Within ML-r2SCAN with HSE06's shift, amorphous Zr80Si12Hf8 oxide (remark: a learned potential made the glass; this method failed a lab check) is found to have a predicted Tauc bandgap E_g of 5.19 eV.

Within ML-r2SCAN with HSE06's shift, AlLaSiOx glass (Al:La:Si = 53:38:9) (remark: a learned potential made the glass; this method failed a lab check) is found to have a predicted Tauc bandgap E_g of 5.98 eV.

Ge–Si–Te glass (22 at.% Ge, 33 at.% Si and 45 at.% Te) was studied in ML-r2SCAN with HSE06's shift (remark: a learned potential made the glass; this method failed a lab check), where its predicted Tauc bandgap E_g equals 0.78 eV.

Hf-Lu-O-N glass (cation ratio Hf:Lu = 88:12, N/(N+O) = 0.31) was studied in ML-r2SCAN with HSE06's shift (remark: a learned potential made the glass; this method failed a lab check), where its predicted Tauc bandgap E_g equals 3.62 eV.

Si-B-O-N glass (cation ratio Si:B = 59:41, N/(N+O) = 0.41) was studied in ML-r2SCAN with HSE06's shift (remark: a learned potential made the glass; this method failed a lab check), where its predicted Tauc bandgap E_g equals 5.23 eV.

Within ML-r2SCAN with HSE06's shift, Ta-Ca-Al-O-N glass (cation ratio Ta:Ca:Al = 49:44:7, N/(N+O) = 0.13) (remark: a learned potential made the glass; this method failed a lab check) is found to have a predicted Tauc bandgap E_g of 4.33 eV.

Ga–In–Sb–Te glass (35 at.% Ga, 5 at.% In, 22 at.% Sb and 38 at.% Te) was studied in ML-r2SCAN with HSE06's shift (remark: a learned potential made the glass; this method failed a lab check), where its predicted Tauc bandgap E_g equals 0.58 eV.

ZrHfNbOx glass (Zr:Hf:Nb = 50:34:16) was studied in ML-r2SCAN with HSE06's shift (remark: a learned potential made the glass; this method failed a lab check), where its predicted Tauc bandgap E_g equals 4.48 eV.

Within ML-r2SCAN with HSE06's shift, Ga–Te–S glass (56 at.% Ga, 22 at.% Te and 22 at.% S) (remark: a learned potential made the glass; this method failed a lab check) is found to have a predicted Tauc bandgap E_g of 1.05 eV.

Within ML-r2SCAN with HSE06's shift, SiYBOx glass (Si:Y:B = 62:35:3) (remark: a learned potential made the glass; this method failed a lab check) is found to have a predicted Tauc bandgap E_g of 6.50 eV.

Within ML-r2SCAN with HSE06's shift, Si-Mg-O-N glass (cation ratio Si:Mg = 53:47, N/(N+O) = 0.21) (remark: a learned potential made the glass; this method failed a lab check) is found to have a predicted Tauc bandgap E_g of 5.25 eV.

Al-Zr-Si-O-N glass (cation ratio Al:Zr:Si = 90:7:3, N/(N+O) = 0.18) was studied in ML-r2SCAN with HSE06's shift (remark: a learned potential made the glass; this method failed a lab check), where its predicted Tauc bandgap E_g equals 4.75 eV.

Within ML-r2SCAN with HSE06's shift, Sn–Ti–Te glass (33 at.% Sn, 11 at.% Ti and 56 at.% Te) (remark: a learned potential made the glass; this method failed a lab check) is found to have a predicted Tauc bandgap E_g of 0.57 eV.

Within ML-r2SCAN with HSE06's shift, In–Ge–As–Se glass (18 at.% In, 45 at.% Ge, 10 at.% As and 27 at.% Se) (remark: a learned potential made the glass; this method failed a lab check) is found to have a predicted Tauc bandgap E_g of 0.39 eV.

amorphous Ga13Sb11Te76 was studied in ML-r2SCAN with HSE06's shift (remark: a learned potential made the glass; this method failed a lab check), where its predicted Tauc bandgap E_g equals 0.63 eV.

SnInAlZnOx glass (Sn:In:Al:Zn = 62:15:12:11) was studied in ML-r2SCAN with HSE06's shift (remark: a learned potential made the glass; this method failed a lab check), where its predicted Tauc bandgap E_g equals 2.37 eV.

amorphous W89Ba8Zr3 oxide was studied in ML-r2SCAN with HSE06's shift (remark: a learned potential made the glass; this method failed a lab check), where its predicted Tauc bandgap E_g equals 4.05 eV.

Al-Mg-Ca-Si-O-N glass (cation ratio Al:Mg:Ca:Si = 41:24:23:12, N/(N+O) = 0.25) was studied in ML-r2SCAN with HSE06's shift (remark: a learned potential made the glass; this method failed a lab check), where its predicted Tauc bandgap E_g equals 4.38 eV.

Within ML-r2SCAN with HSE06's shift, tellurium zirconium oxide glass (Zr/(Te+Zr) = 0.39) (remark: a learned potential made the glass; this method failed a lab check) is found to have a predicted Tauc bandgap E_g of 3.79 eV.

amorphous Ti45Hf29Ta17Co9 oxide was studied in ML-r2SCAN with HSE06's shift (remark: a learned potential made the glass; this method failed a lab check), where its predicted Tauc bandgap E_g equals 4.18 eV.

Within ML-r2SCAN with HSE06's shift, amorphous Co52Ti42Zn6 oxide (remark: a learned potential made the glass; this method failed a lab check) is found to have a predicted Tauc bandgap E_g of 3.90 eV.

Ge–As–Se glass (23 at.% Ge, 44 at.% As and 33 at.% Se) was studied in ML-r2SCAN with HSE06's shift (remark: a learned potential made the glass; this method failed a lab check), where its predicted Tauc bandgap E_g equals 1.05 eV.

Within ML-r2SCAN with HSE06's shift, Si-Al-O-N glass (cation ratio Si:Al = 72:28, N/(N+O) = 0.16) (remark: a learned potential made the glass; this method failed a lab check) is found to have a predicted Tauc bandgap E_g of 5.98 eV.

Within ML-r2SCAN with HSE06's shift, ZrPAlOx glass (Zr:P:Al = 59:26:15) (remark: a learned potential made the glass; this method failed a lab check) is found to have a predicted Tauc bandgap E_g of 5.42 eV.